Surrogate-model predictions

At the ML-HSE06 level, O at an interstitial site paired with substitutional Lu on the Al site at nearest-neighbour distance in wurtzite AlN (remark: shallow levels aren't counted) shows a position of the 0/-2 level above the VBM of 3.01 eV.
At the estimated HSE06 level, the Lu_Hf-Y_Hf pair in ferroelectric orthorhombic HfO2 (remark: shallow levels aren't counted) shows a transition level above valence band (+2/+1) of 0.39 eV.
According to ML-predicted HSE06, W on the Zr sublattice in the first coordination shell of a single Cu interstitial in monoclinic ZrO2 (space group P21/c) (remark: shallow levels aren't counted) has a thermodynamic charge transition level (+3/+2) from the valence band of 2.77 eV.
At the estimated HSE06 level, Re on Al's site next to interstitial C in α-Al2O3 (remark: shallow levels aren't counted) shows a E(-1/-2) − E_VBM of 5.92 eV.
According to ML-HSE06, one H atom in an interstitial position adjacent to an extra F atom between lattice sites in diamond (remark: shallow levels aren't counted) has a transition level above valence band (-1/-2) of 5.04 eV.
According to estimated HSE06, a nearest-neighbor pair of Y replacing a Si atom and an Al_Si substitution in alpha-quartz SiO2 (remark: shallow levels aren't counted) has a transition level above valence band (-1/-2) of 3.71 eV.
According to ML-predicted HSE06, Cl replacing a C atom paired with O at a C site in 4H-SiC (remark: shallow levels aren't counted) has a transition level above valence band (+3/+2) of 1.92 eV.
At the estimated HSE06 hybrid DFT level, a pair made of a substitutional Al impurity and a vanadium interstitial defect in elemental silicon (Si) (remark: shallow levels aren't counted) shows a transition level above valence band (+1/0) of 0.88 eV.